crystal, theory, remark, Schottky barrier Φn [eV]
monolayer BiOBr on Ga(010), ML-r²SCAN+rVV10 with HSE06 band edges, this method failed a lab check, -0.3
MoSSe monolayer (Se side down) contacted by VTe2, ML-r²SCAN+rVV10 with HSE06 band edges, this method failed a lab check, 1.2
SnS monolayer contacted by Mo (100), ML-r²SCAN+rVV10 with HSE06 band edges, this method failed a lab check, 0.8
ZrS3 monolayer contacted by Pt3Sn (111), ML-r²SCAN+rVV10 with HSE06 band edges, this method failed a lab check, 0.2
InSe monolayer contacted by Rh (100), ML-r²SCAN+rVV10 with HSE06 band edges, this method failed a lab check, 0.7
monolayer Sb2Te3 on VTe2, ML-r²SCAN+rVV10 with HSE06 band edges, this method failed a lab check, 0.3
GaTe monolayer contacted by Zn (0001), ML-r²SCAN+rVV10 with HSE06 band edges, this method failed a lab check, 0.6
PdSe2 monolayer contacted by Au (100), ML-r²SCAN+rVV10 with HSE06 band edges, this method failed a lab check, 0.8
monolayer MoSSe (S side down) on Cd(0001), ML-r²SCAN+rVV10 with HSE06 band edges, this method failed a lab check, 0.2
phosphorene monolayer contacted by NiTe2, ML-r²SCAN+rVV10 with HSE06 band edges, this method failed a lab check, 0.7
antimonene monolayer contacted by Bi (01-12), ML-r²SCAN+rVV10 with HSE06 band edges, this method failed a lab check, 0.7
monolayer ZrS3 on Pb(100), ML-r²SCAN+rVV10 with HSE06 band edges, this method failed a lab check, 0.1